ML-HSE06 hybrid DFT gives interstitial cadmium (Cd_{i}) in rubidium cadmium tribromide (R-3) (remark: further charges may be stable) a (1+/0) defect level above the top of the valence band of 2.96 eV. ML-HSE06 hybrid DFT gives a substitutional samarium impurity at the cadmium site (Sm_{Cd}) in CdGaON (Pca21) (remark: further charges may be stable; 4f levels left out) a (1+/0) defect level above the top of the valence band of 1.63 eV. ML-HSE06 hybrid DFT gives a hafnium vacancy defect (Vac_{Hf}) in hafnium molybdate (C2/c) (remark: further charges may be stable) a (1+/0) defect level above the top of the valence band of 1.55 eV. ML-r²SCAN with HSE06 band edges gives a substitutional lanthanum impurity at the barium site (La_{Ba}) in BaSi7N10 (Pc) (remark: further charges may be stable) a (1+/0) defect level above the top of the valence band of 4.07 eV. ML-HSE06 hybrid DFT predicts that F on O's site in Mg2SiO4 (Imma) (remark: further charges may be stable) has a (1+/0) defect level above the top of the valence band of 6.46 eV. ML-HSE06 hybrid DFT predicts that interstitial O in O2Si (Fm-3m) (remark: further charges may be stable) has a (1+/0) defect level above the top of the valence band of 0.82 eV. ML-r²SCAN+rVV10 with HSE06 band edges predicts that Si vacancy in SiS2 (P21/c) (remark: further charges may be stable) has a (1+/0) defect level above the top of the valence band of 0.97 eV. ML-DD-RSH-CAM gives a substitutional magnesium impurity at the copper site (Mg_{Cu}) in Cu2InAlS4 (I-42m) (remark: further charges may be stable) a (1+/0) defect level above the top of the valence band of 2.35 eV. ML-r²SCAN+rVV10 with HSE06 band edges gives Pr on K's site in KCdSb (P4/nmm) (remark: further charges may be stable; 4f levels left out) a (1+/0) defect level above the top of the valence band of 0.30 eV. ML-r²SCAN with HSE06 band edges predicts that a substitutional terbium impurity at the magnesium site (Tb_{Mg}) in magnesium selenide (Fm-3m) (remark: further charges may be stable; 4f levels left out) has a (1+/0) defect level above the top of the valence band of 2.62 eV. ML-r²SCAN with HSE06 band edges gives interstitial hydrogen (H_{i}) in GdYO2(OH)2 (Pm) (remark: further charges may be stable) a (1+/0) defect level above the top of the valence band of 3.82 eV. ML-r²SCAN with HSE06 band edges predicts that N on Hf's site in Hf3N4 (P63/m) (remark: further charges may be stable) has a (1+/0) defect level above the top of the valence band of 0.78 eV. ML-r²SCAN with HSE06 band edges gives interstitial strontium (Sr_{i}) in SrBe2N2 (I4/mcm) (remark: further charges may be stable) a (1+/0) defect level above the top of the valence band of 2.99 eV. ML-HSE06 hybrid DFT gives a substitutional tantalum impurity at the hafnium site (Ta_{Hf}) in ordered Hf0.25Zr0.75O2 (I-42m) (remark: further charges may be stable) a (1+/0) defect level above the top of the valence band of 4.55 eV. ML-r²SCAN with HSE06 band edges predicts that a substitutional chlorine impurity at the oxygen site (Cl_{O}) in Tl4Al6SiO13 (I-4c2) (remark: further charges may be stable) has a (1+/0) defect level above the top of the valence band of 3.35 eV. ML-r²SCAN+rVV10 with HSE06 band edges gives an antimony-on-bismuth antisite defect (Sb_{Bi}) in Na2In2Bi2Sb5As (Pmn21) (remark: further charges may be stable) a (1+/0) defect level above the top of the valence band of 0.03 eV. ML-DD-RSH-CAM gives interstitial oxygen (O_{i}) in γ-TCP (remark: further charges may be stable) a (1+/0) defect level above the top of the valence band of 2.56 eV. ML-r²SCAN+rVV10 with HSE06 band edges gives a sulfur vacancy defect (Vac_{S}) in SrTb2S4 (Pnma) (remark: further charges may be stable; 4f levels left out) a (1+/0) defect level above the top of the valence band of 2.51 eV. ML-HSE06 hybrid DFT gives a substitutional chlorine impurity at the oxygen site (Cl_{O}) in BiScO4 (Cmmm) (remark: further charges may be stable) a (1+/0) defect level above the top of the valence band of 1.74 eV. ML-r²SCAN with HSE06 band edges gives a substitutional sulfur impurity at the phosphorus site (S_{P}) in ZnSnP14 (Pnma) (remark: further charges may be stable) a (1+/0) defect level above the top of the valence band of 1.43 eV. ML-HSE06 hybrid DFT predicts that a substitutional magnesium impurity at the lithium site (Mg_{Li}) in lithium ditungstate (P-1) (remark: further charges may be stable) has a (1+/0) defect level above the top of the valence band of 3.92 eV. ML-r²SCAN with HSE06 band edges gives a substitutional praseodymium impurity at the terbium site (Pr_{Tb}) in TbSF (P4/nmm) (remark: further charges may be stable; 4f levels left out) a (1+/0) defect level above the top of the valence band of 0.01 eV. ML-HSE06 hybrid DFT gives N on O's site in Na2HgO2 (I4/mmm) (remark: further charges may be stable) a (1+/0) defect level above the top of the valence band of 0.85 eV. ML-HSE06 hybrid DFT gives an interstitial hydrogen atom (H_{i}) in B1 cadmium(II) oxide (remark: further charges may be stable) a (1+/0) defect level above the top of the valence band of 0.93 eV. ML-DD-RSH-CAM gives a Dy substitutional on Ag in Ag7AsS6 (P213) (remark: further charges may be stable; 4f levels left out) a (1+/0) defect level above the top of the valence band of 1.56 eV. ML-HSE06 hybrid DFT predicts that an interstitial hydrogen atom (H_{i}) in tungsten dioxydichloride (Pmc21) (remark: further charges may be stable) has a (1+/0) defect level above the top of the valence band of 2.48 eV. ML-HSE06 hybrid DFT predicts that a substitutional silicon impurity at the gallium site (Si_{Ga}) in Hf3Ti3Ga2N10 (P21/c) (remark: further charges may be stable) has a (1+/0) defect level above the top of the valence band of 1.59 eV. ML-HSE06 hybrid DFT gives interstitial thulium (Tm_{i}) in BaTmCuS3 (P2/c) (remark: further charges may be stable; 4f levels left out) a (1+/0) defect level above the top of the valence band of 1.92 eV. ML-HSE06 hybrid DFT predicts that N vacancy in NH4PbI3 (R3) (remark: further charges may be stable) has a (1+/0) defect level above the top of the valence band of 0.87 eV. ML-r²SCAN+rVV10 with HSE06 band edges gives a sulfur-on-gallium antisite defect (S_{Ga}) in TlGaS3 (P21/m) (remark: further charges may be stable) a (1+/0) defect level above the top of the valence band of 0.63 eV. ML-r²SCAN with HSE06 band edges gives a substitutional aluminum impurity at the beryllium site (Al_{Be}) in HgBeS2 (Pna21) (remark: further charges may be stable) a (1+/0) defect level above the top of the valence band of 2.56 eV. ML-HSE06 hybrid DFT gives S on N's site in Ca3Al2N4 (C2/c) (remark: further charges may be stable) a (1+/0) defect level above the top of the valence band of 3.60 eV.